These calculated values have been blurred a little, so none is exact

Q: What does approximate HSE give for the boron–oxygen complex (B_{Ge}–O_{i}) in zinc-blende SiGe (compositionally ordered alloy)?
A: The association energy for B_{Ge}[−] + O_{i}[0] -> (B_{Ge}-O_{i})[−] (energy cost of separating the pair) is 1 eV.

Task: estimate the approximate HSE result for the lanthanum–silicon complex (LaZr–SiHf) in monoclinic HfZrO4 (space group Pc) (compositionally ordered alloy) (remark: the host may rearrange around La_Zr–Si_Hf(+1)).
Answer: E(+/0) - E_VBM 0.68 eV

Task: estimate the approximate HSE result for the nitrogen–yttrium complex (NO–YLa) in hexagonal La2O3.
Answer: association energy for N_{O}[0] + Y_{La}[0] -> (N_{O}-Y_{La})[0] (energy cost of separating the pair) 0.08 eV

Task: estimate the approximate HSE result for the magnesium–titanium complex (MgSi–TiSi) in beta-Si3N4 (space group P63/m).
Answer: E(0/−) - E_VBM 1.11 eV

Task: estimate the approximate r²SCAN result for He migration by the interstitial mechanism in Ga2O3 (space group C2/m) (β-phase, charge 0).
Answer: migration energy along [0 1 0] 0.42 eV

Task: estimate the approximate HSE result for In on Hf's site in HfO2 (space group Pca21).
Answer: E(0/−) - E_VBM 0.6 eV

Task: estimate the approximate HSE result for the titanium–zinc complex (TiAl–ZnAl) in alpha-Al2O3 (space group R-3c).
Answer: E(−/2−) - E_VBM 6.82 eV

Q: What does approximate HSE give for the aluminum–iron complex (AlGa–FeGa) in alpha-GaN?
A: The association energy for p-type limit, E_F = E_v (energy cost of separating the pair) is 0.21 eV.

Task: estimate the approximate HSE result for a vacant arsenic site (VAs) in ZB GaAs (remark: v_As can rearrange into a lower defect).
Answer: E(+/−) - E_VBM 0.74 eV

Q: What does approximate HSE give for the aluminum–boron complex (AlSi–BSi) in hafnon (HfSiO4) (remark: Al_Si–B_Si can rearrange into a lower defect)?
A: The association energy for Al_{Si}[−] + B_{Si}[+] -> (Al_{Si}-B_{Si})[0] (energy cost of separating the pair) is 1.11 eV.

Q: What does approximate HSE give for the aluminum–nitrogen complex (AlMg–NO) in cubic MgO (space group Fm-3m)?
A: The association energy for Al_{Mg}[+] + N_{O}[0] -> (Al_{Mg}-N_{O})[+] (energy cost of separating the pair) is 0.46 eV.

Task: estimate the approximate HSE result for the calcium–yttrium complex (CaAl–YAl) in 2H-AlN.
Answer: association energy for p-type limit, E_F = E_v (energy cost of separating the pair) -0.3 eV